1. Hg3Cr2Si3O12 (Ia-3d): ML-r2SCAN+U Debye temperature of the mean phonon frequency 820 K
2. Li7Pr14Y3Co7O46 (P4/nmm): ML-DFT (r2SCAN) Debye temperature of the mean phonon frequency 648 K
3. Al31ReO48 (R3): ML-DFT (r2SCAN) Debye temperature of the mean phonon frequency 952 K
4. Na4Sn3B3P15 (R3m): ML-DFT (r2SCAN) Debye temperature of the mean phonon frequency 549 K
5. Pr5Hg3 (Pbam): ML-DFT (r2SCAN) Debye temperature of the mean phonon frequency 142 K
6. BiCu2O2(PO4) (Pnma): ML-DFT (r2SCAN) Debye temperature of the mean phonon frequency 767 K
7. SrMgSbF (P4/nmm): ML-DFT (r2SCAN) Debye temperature of the mean phonon frequency 319 K
8. Ba9Sn3Mo15N14 (Pmmn): ML-DFT (r2SCAN) Debye temperature of the mean phonon frequency 510 K
9. Ca3Ga3Si (C2/m): ML-DFT (r2SCAN) Debye temperature of the mean phonon frequency 306 K
10. In4O (P21): ML-DFT (r2SCAN) Debye temperature of the mean phonon frequency 253 K
11. La2Ti4O9 (Cc): ML-r2SCAN+U Debye temperature of the mean phonon frequency 642 K
12. Cs2Na2Zr2Te3O3 (Cmce): ML-DFT (r2SCAN) Debye temperature of the mean phonon frequency 354 K